# Estimates from a network trained on simulations for materials that may not exist (not simulated directly)

Within ML-r2SCAN with HSE06 band edges, Y3Au2 on Si(001) (remark: this method failed a lab check) is found to have an E_c − E_F at the interface of 0.13 eV.
Within ML-HSE06 with spin–orbit coupling, the Hg0.5Cd0.3125Mg0.1875Se/InGaSb (In fraction 0.6875) heterojunction, strained to GaSb (001) (remark: this method failed a lab check) is found to have a conduction band step from Hg0.5Cd0.3125Mg0.1875Se to In0.6875Ga0.3125Sb of 0.70 eV.
A Sn atom occupying a Bi lattice site (Sn_Bi) in triclinic BiVO4 (bismuth vanadate) (P-1, triclinic) was studied in an ML model of the study of a defect (r2SCAN, against HSE06's band edges) (remark: further charges may be stable), where its formation energy of the defect with the Fermi level at mid-gap, under growth conditions that favour it equals 0.92 eV.
Within ML-r2SCAN, a Ga3Y gate on amorphous Al2O3 (remark: a learned potential made the glass) is found to have an ideal work of separation with unrelaxed surfaces of 1.47 J m⁻².